Estimates, from a fitted model

For each compound: ML-estimated Debye temperature [kelvins]; ML-estimated room-temperature thermal conductivity [W/(m K)]
Sc$_6$NiTe$_{1.6}$S$_{0.4}$: 282, 2.95
YTiP: 399, 11.3
V5H8F4N2S: 480, 3.01
Ce$_2$Mg$_{12}$As$_7$: 324, 2.19
MgZrPt$_2$Sb$_2$: 265, 2.52
Ir$_{0.864}$Pt$_{0.036}$Sb$_{0.84}$Se: 299, 6.4
Sc$_5$Cu$_2$Al$_4$: 422, 20.5
Cu$_{2.9}$Ag$_{0.1}$SbSe$_4$: 235, 2.21
Ge$_2$O$_3$Cl$_2$: 230, 2.86
RbZrAgTe$_3$: 145, 0.53
SrRhAs: 240, 11.6
LiEr$_6$Si$_3$PO$_{18}$: 478, 2.34
La3N4: 317, 2.61
Zn2O: 291, 8.3
ScCoBi3: 172, 2.61
BaCd$_{13}$ (Fm-3c): 200, 27.0